# Values estimated by a neural network

[ML-r²SCAN] amorphous SiO2/HfO2 with a mixed-oxide dipole layer (75% Ga, 25% Ce) (remark: a learned potential made the glass; this method failed a lab check; the HfO2 is largely crystalline): threshold voltage shift = -0.109 V
[ML-r²SCAN] LaYSeSCl2 (I-4): static dielectric constant = 17.7
[ML-r²SCAN+rVV10] BaSi12As4P2 (P3) (remark: without LO-TO splitting): highest-frequency Γ mode without LO–TO splitting = 514 cm-1
[an ML model of a calculation of effective masses (r²SCAN on HSE06+D3's structure, without spin-orbit coupling)] YCuTeS (Pc): mean hole effective mass m_h* = 0.51 m_0